{"compound": "tetragonal Na3Tb2GdS6", "space_group": "No. 114", "method": "ML-r2SCAN+rVV10", "hole mass (in the ab plane) [m_e]": 0.93}